Sc$_{4}$Nb$_{3}$Pd$_{2}$N$_{9}$ [I4/mmm] by ML-DFT (r2SCAN) => mean interband ε2 from 800 to 2500 nm 18.2